Estimated by a model fitted to DFT

Calculations on Se on O's site next to a vacancy of O in anatase (TiO2) with ML-predicted HSE06 yield an association energy for Se_O(+4) + v_O(+2) → Se_O–v_O(+6) of -0.18 eV.

With ML-predicted HSE06, we obtain for a missing C atom paired with interstitial F in cubic diamond (C) a neutral binding energy of 5.77 eV.

Calculations on a chlorine atom at an interstitial site beside a molybdenum atom occupying a silicon site in 4H-SiC with ML-HSE06 yield an energy gain upon Mo_Si(0) + Cl_i(+1) → Mo_Si–Cl_i(+1) of 0.99 eV.

With estimated HSE, we obtain for a complex of an interstitial K atom and an interstitial vanadium atom in gallium(III) nitride (GaN) an E_bind ((K(i)-vanadium(i))× from K(i)• + vanadium(i)× + e⁻, energy cost of separating the pair) of 0.44 eV.

With surrogate HSE06, we obtain for Si on O's site next to interstitial Li in β-Ga2O3 a fixed-charge binding energy (q = +5) of -1.2 eV.

Calculations on a complex of a P_S substitution and a Zn_Mo substitution in 2H-MoS2 (P63/mmc) with surrogate HSE06 yield a neutral-state association energy of 1.12 eV.

Calculations on F on N's site next to interstitial Cl in bulk hexagonal BN with ML-HSE06 yield a binding energy (attraction positive) for F_N(0) + Cl_i(-1) → F_N–Cl_i(-1) of 2.27 eV.

Calculations on the Ga_In-N_P complex in cubic InP (F-43m) with estimated HSE06 yield a binding energy (positive if they attract) (between neutral defects) of -0.11 eV.

Calculations on the first-neighbour pair formed by an extra Cr atom between lattice sites and Ge on the Be sublattice in bromellite (BeO) with ML-predicted HSE06 yield a binding energy of the -3 complex of 1.48 eV.

Calculations on a Br atom occupying an O site paired with a missing Ge atom in rutile GeO2 with ML-predicted HSE06 yield an association energy for Br_O(+1) + v_Ge(-2) → Br_O–v_Ge(-1) of 3.8 eV.

With surrogate HSE06, we obtain for the 1NN complex of the N vacancy with the O interstitial in β-Si3N4 (P63/m) a binding energy (positive if they attract) (Fermi level at the valence band's top) of 1.93 eV.

Calculations on a nearest-neighbor pair of a N_i interstitial and a Ti atom occupying an In site in bixbyite In2O3 (Ia-3) with ML-predicted HSE06 yield an energy gain upon Ti_In(+1) + N_i(+2) → Ti_In–N_i(+3) of -0.39 eV.